Task: estimate the ML-HSE06 result for CuCdGeSe4 [P2_1/c].
Answer: formation energy from the elements -0.38 eV per atom

Q: What does ML-r²SCAN+rVV10 give for La5AgTe4 [I-4m2]?
A: The formation energy from the elements is -1.48 eV per atom.

Q: What does ML-r²SCAN give for SrGaO(BO3) [Ccc2]?
A: The formation energy from the elements is -2.69 eV per atom.

Task: estimate the ML-r²SCAN result for Mo3NiGe3Si [R3].
Answer: formation energy from the elements -0.15 eV per atom